In place of calculations or measurements, all entries below give a machine-learned model's estimate of what the named method would yield. Some random noise has been added.

We report the estimated r2SCAN+rVV10 work of separation (relaxed separated slabs minus the joined interface, per unit area, with the impurity on its preferred side) for V(110) in contact with Zr-ended Zr₂SnC(0001) (211 MAX structure) across an interface containing 5.1e14 atoms/cm² of F (remark: this method has passed no lab check, and failed one on pairs that react) as 2.23 J m⁻².
Based on estimated r2SCAN+rVV10, the work of adhesion (energy per area to part the interface into relaxed surfaces, leaving the impurity where the energy is lower) for the Nb(110)/Ti₂N(111) (anti-rutile structure) junction incorporating B at a coverage of 0.19 ML (remark: this method has passed no lab check, and failed one on pairs that react) is estimated at 3.9 J m⁻².
The table lists the estimated r2SCAN meta-GGA relaxed work of separation (impurity left on the energetically preferred surface) for the Ni(111)/Hf-ended SrHfO₃(010) (orthorhombic perovskite structure) interface after the addition of a sheet density of 1.2e15 H atoms per cm² (remark: not checked against measurements) as 0.25 J m⁻².
Modelling the Nb(110)-on-HfSi₂(111) (C49 structure) interface carrying 1.00 ML of N (remark: this method has passed no lab check, and failed one on pairs that react) with estimated r2SCAN+rVV10, one finds that the relaxed separation work (lower of the values for leaving the impurity on the film or on the substrate) is 1.3 J m⁻².
This section concerns the NiAl(110)/WSi-ended W₅Si₃(110) (W5Si3 structure) stack with Cr at 0.54 monolayer coverage between the layers (remark: not checked against measurements), whose separation energy per unit area (after relaxation, impurity kept on the side that minimizes the energy) in estimated r2SCAN meta-GGA is 3.1 J m⁻².
